# Output of a DFT surrogate for real and hypothetical materials (not simulated directly)

TiAl(110) [P4/mmm]/SiC2N4(100) [Pn-3m] interface / ML-r²SCAN+rVV10 / shortest nearest-neighbour distance across the interface 2.0 Å
NaF(100) [Fm-3m]/V2O5(001) [P21/m] interface / ML-r²SCAN+rVV10 / shortest nearest-neighbour distance across the interface 2.6 Å